tetragonal Yb5Co2Au (space group I4/mcm)
functional: ML-DFT-r2SCAN
luminous transmittance of a 10 nm thick film: 24.4 %